These notes report only estimates from a machine-learned model of what the named methods would give, not calculations or measurements. Some random noise has been added.

For the nearest-neighbour pair of the N-on-Sb substitution and C on the Ga sublattice in GaSb, we find the ML-estimated HSE06 binding energy (neutral pair relative to its separate neutral parts, positive if bound) to be about 0.95 eV.
Checked the ML-estimated HSE06 pair dissociation energy (energy needed to split the neutral pair into isolated neutral defects) for an interstitial Al atom adjacent to the Pt_B substitutional defect in cubic BN and got 1.7 eV.
Result for the defect formed when a single As vacancy captures one Mn atom in an interstitial position in GaAs (F-43m), ML-estimated HSE06 level, pairing energy (isolated neutral defects minus neutral pair, positive if bound): about 2.14 eV.
The entry for the Cu_Sc substitutional defect adjacent to S at a site normally held by O in bixbyite Sc2O3 records the ML-estimated HSE06 binding energy (neutral pair relative to its separate neutral parts, positive if bound) as 1.7 eV.
ML-estimated HSE06 | Si substituting for Al adjacent to Bi at a site normally held by N in AlN (P63mc) | pair binding energy (neutral charge states, negative if unbound) | 0.7 eV
For the Ru_Mo substitutional defect and Si occupying one Se site in adjacent positions in the monolayer MoSe2 lattice, ML-estimated HSE06 gives the neutral-pair binding energy (positive when the pair is more stable than its separate neutral parts) as 1.1 eV.
For SiC (F-43m) containing H at an interstitial site and one Sb atom in place of a host C atom as nearest neighbours, the ML-estimated HSE06 defect binding energy (pair and separate parts all uncharged, positive means bound) is about 0.2 eV.
Note on P at a site normally held by As with one B atom in place of a host In atom as its nearest neighbour in InGaAs2: binding energy (cost of moving the two defects far apart, all species neutral) with ML-estimated HSE06 is 0.0 eV.
Evaluating the neutral binding energy (referenced to the two isolated neutral defects, positive if pairing is favoured) for a single Fe interstitial and W at a site normally held by Sc on neighbouring sites in Sc2O3 with ML-estimated HSE06 gives 1.0 eV.
Checked the ML-estimated HSE06 defect-pair binding energy (all species neutral, positive for attraction) for S at an interstitial site paired with Si occupying one Sn site at nearest-neighbour distance in SnO2 and got 1.7 eV.
The binding energy (energy released when two neutral defects form a neutral pair) for an interstitial S atom taken up by a vacancy left by a missing O atom in hexagonal La2O3, according to ML-estimated HSE06, is 7.1 eV.
The entry for Se occupying one As site adjacent to an interstitial Ti atom in GaAs records the ML-estimated HSE06 binding energy (separated minus paired, all defects neutral) as about 0.3 eV.
This section concerns the Al_i defect and C occupying one O site on neighbouring sites in ZrSiO4 (remark: all defects neutral), whose pair binding energy in ML-estimated HSE06 is 5.5 eV.
ML-estimated HSE06 predicts the defect-pair binding energy (all species neutral, positive for attraction) for Br at a site normally held by Te adjacent to F occupying one Te site in zinc-blende CdTe to be about 0.5 eV.
Result for N substituting for O with one Ru atom in place of a host Sr atom as its nearest neighbour in tetragonal SrTiO3, ML-estimated HSE06 level, pair stabilization energy (energy saved by combining two neutral defects into a neutral complex): about 2.45 eV.
For a system consisting of Au on the Sc sublattice in the first coordination shell of the Co_Sc substitutional defect in Sc2O3, the ML-estimated HSE06 binding energy (separated minus paired, all defects neutral) is -0.2 eV.
